# Machine-learning estimates for materials that may not exist (not calculations)

Calculations on InYBaO$_{4}$ (Imm2, No. 44) with ML-r²SCAN+rVV10 yield a K$_{0}$ of 123 GPa.
With ML-r²SCAN, we obtain for SrZr4N6 (Cmcm) an electron band mass of 0.77 mₑ.
Calculations on melt-quenched amorphous Al$_{0.68}$Si$_{0.16}$Ta$_{0.16}$O$_{x}$ with ML-HSE06 (remark: a learned potential made the glass) yield a predicted gap with tail states of 5.15 eV.
With ML-r²SCAN+rVV10 with HSE06 band edges, we obtain for barium hexafluorogermanate (11$\bar{2}$0) on top of bismuth selenide (0001) a valence band offset E$_{v}$(BaGeF$_{6}$) − E$_{v}$(Bi$_{2}$Se$_{3}$) of -4.76 eV.
Calculations on Mn$_{2}$HfLi$_{3}$Sb$_{3}$O$_{14}$ (Cmc2$_{1}$, No. 36) with ML-HSE06 yield a high-frequency dielectric constant of 3.86.
Calculations on the silver(001)–β-YF3-structured yttrium fluoride (010) interface with ML-r²SCAN+rVV10 with HSE06 band edges yield a Schottky barrier to the conduction band of 3.53 eV.
With ML-r²SCAN+rVV10, we obtain for InTl$_{2}$KCl$_{6}$ (R$\bar{3}$, No. 148) an effective mass of holes of 3.10 mₑ.
With ML-r²SCAN, we obtain for a Pt$_{3}$Mn gate on amorphous zirconia (remark: a learned potential made the glass) a rigid work of separation of 1.70 J m-2.
Calculations on monolayer WSSe (Se side down) on PdBi2 with ML-r²SCAN+rVV10 with HSE06 band edges (remark: this method failed a lab check) yield a Schottky barrier to the conduction band of 0.66 eV.
Calculations on gadolinium niobate (010) on top of arsenic telluride (001) with ML-r²SCAN+rVV10 with HSE06 band edges (remark: 4f levels left out) yield a valence band offset E$_{v}$(GdNbO$_{4}$) − E$_{v}$(As$_{2}$Te$_{3}$) of -3.27 eV.
Calculations on the (01$\bar{1}$2) facet of ammonium hexafluorotitanate (P$\bar{3}$m1, No. 164) (from the bulk band edges) with ML-r²SCAN yield an ionization potential (IP) of 9.13 eV.
With ML-r²SCAN, we obtain for a dilute solid solution of silver in tungsten an impurity solution energy relative to its pure element of 2.68 eV.